A fitted model's guesses:

* Co24Hg2Se9S41 (space group I4/mmm): ML-HSE06 estimated band gap 0.00 eV
* Cu3TaTe2S2 (space group P-3): ML-HSE06 estimated band gap 1.69 eV